{"compound": "Sc4Cu3Au", "space_group": "Pmmm", "system": "(001) surface", "method": "ML-DFT (PBEsol)", "work function [eV]": 3.61}
{"compound": "orthorhombic Zr₃BeN (010)", "space_group": "Cmcm, No. 63", "method": "ML-DFT (PBEsol)", "work function [eV]": 3.52}